Approximate values from a learned model for real and hypothetical materials (not simulated directly).

[ML-r2SCAN+rVV10 with HSE06 band edges] M-LiTa3O8(110)/β-PbF2(110): ΔEv (LiTa3O8 relative to PbF2) = -0.39 eV
[ML-r2SCAN+rVV10 with HSE06 band edges] trigonal Si3N4(10-10)/cubic BaTe(100): ΔEv (Si3N4 relative to BaTe) = -1.55 eV
[ML-r2SCAN+rVV10 with HSE06 band edges] orthorhombic ZnGeN2(010)/chalcopyrite CuAlTe2(110): ΔEv (ZnGeN2 relative to CuAlTe2) = -1.54 eV
[ML-r2SCAN+rVV10 with HSE06 band edges] tetragonal SrMoO4(001)/chalcopyrite CuAlTe2(103): ΔEv (SrMoO4 relative to CuAlTe2) = -3.95 eV